ZrO2 covered by crystalline Mo3TaC4, with 4.5 O/nm² at the interface
functional: ML-r2SCAN
remark: a learned potential made the glass; this method failed a lab check
effective work function: 4.11 eV

Ca2K2O7Si2 (P-31m)
functional: ML-r2SCAN
bulk modulus: 93 GPa